Surrogate-model predictions

Compound, Method, Interfacial work of separation [J/m²]
MgSb2O6 (001) [P42/mnm]/SnO2 (110) [P42/mnm], ML-predicted r²SCAN+rVV10, 1.97
SrSn (001) [Cmcm]/TaN (11-20) [P-6m2], ML-predicted r²SCAN+rVV10, 2.11
Lu (10-11) [P63/mmc]/TaSe3 (10-1) [P21/m], ML-predicted r²SCAN+rVV10, 3.04
NbIr (100) [P4/mmm]/Y4C5 (100) [Pbam], ML-predicted r²SCAN+rVV10, 2.99